Machine-learning estimates, not calculations

Calculations on Ag_Sn + V_Sn complex in the -6 charge state in SnO2 (rutile) with estimated r2SCAN yield a migration enthalpy of 2.1 eV.